Estimates, from a fitted model

For each compound: ML-estimated band gap [electronvolts]; ML-estimated highest phonon frequency [THz]; ML-estimated ΔH_f [eV atom⁻¹]; ML-estimated melting temperature T_m [K]; ML-estimated Debye temperature Θ_D [K]
strontium gallium phosphide Sr3Ga2P4: 1.6 10.5 -1.00 1547 309
Ni0.7Fe0.3S: 0.37 11.1 -0.51 1247 368
In1.5Al1.5GaAs4: 1.5 11.1 -0.44 1321 304
K1.72Zn1.16Si0.2475Ge0.7425Se4: 2.3 12.0 -0.95 998 193
iron cobalt fluoride Fe0.87Co0.13F2: 5.0 15.8 -2.45 1295 418
K3Ta2SbS11: 2.1 14.2 -0.94 951 197
Gd4Ga0.85Mo0.15SbS9: 2.0 11.8 -1.73 1504 266
Tl2InGa0.8Cr0.2Se4: 1.6 8.31 -0.58 971 152
Rb2SnBr5.35I0.65: 2.2 6.48 -1.37 760 123
orthorhombic cesium tantalum niobium telluride Cs3Ta0.5Nb0.5Te4 (space group Pnma, orthorhombic): 1.8 7.71 -0.99 1049 103
lutetium bismuth iron oxide LuBiFe2O6: 1.8 20.0 -2.14 1590 386
LiMgV0.5As0.5O4: 3.6 27.3 -2.46 1303 580
CdGa4As4S: 1.4 10.1 -0.48 1370 299
Na2CdGeS4: 2.9 12.5 -0.95 1098 236
SrCdGeSe4 (space group Ama2): 2.5 8.72 -1.02 1158 202
Sb2S2.32Se0.68: 1.5 9.39 -0.28 810 205